Estimated by a model fitted to DFT

## Pn-3m SiC2N4 (100) grown on Fd-3m Ge (100)
ML-r2SCAN+rVV10 results
work of separation: 1.39 J m-2

## Cmcm NbB (001) grown on Pm-3m TbMg (110)
ML-r2SCAN+rVV10 results
work of separation: 2.92 J m-2

## Cmc21 WP2 (021) grown on P63/mmc NiSb (10-10)
ML-r2SCAN+rVV10 results
work of separation: 1.01 J m-2

## I4/mcm Mo5Ge3(101) on P63/m Ti3Se4(10-10)
ML-r2SCAN+rVV10 results
work of separation: 2.11 J m-2

## Cmcm Hf3AlN (001) grown on Im-3m Na (100)
ML-r2SCAN+rVV10 results
work of separation: 1.08 J m-2

## Pm-3m KMgF3(100) on P4/nmm PrOBr(001)
ML-r2SCAN+rVV10 results
work of separation: 0.36 J m-2

## P63/mmc Hf(0001) on Pm-3m TaIr3(111)
ML-r2SCAN+rVV10 results
work of separation: 5.45 J m-2

## Fm-3m Cu (111) grown on P-3m1 ZrS2 (0001)
ML-r2SCAN+rVV10 results
remark: this method failed a lab check: work of separation
work of separation: 0.93 J m-2

## P-3m1 Ti2O (0001) grown on Fm-3m YSb (100)
ML-r2SCAN+rVV10 results
work of separation: 2.31 J m-2

## P4132 Mo3Al2C (110) grown on Im-3m V (110)
ML-r2SCAN+rVV10 results
work of separation: 4.44 J m-2

## Fm-3m LaMg3(110) on F-43m AlP(110)
ML-r2SCAN+rVV10 results
remark: this method failed a lab check: work of separation
work of separation: 1.69 J m-2

## P4/mbm Mo3B2 (100) grown on F-43m NiMnSb (110)
ML-r2SCAN+rVV10 results
work of separation: 3.66 J m-2